Formula & Symmetry & Functional & Tr(κ$_{L}$)/3 of the isotopically pure material at 300 K (BTE, r2SCAN functional) [W m⁻¹ K⁻¹] \\
\hline
TiGa$_{3}$CoCu$_{2}$O$_{9}$ & Pnma, No. 62 & ML-r²SCAN & 5.6 \\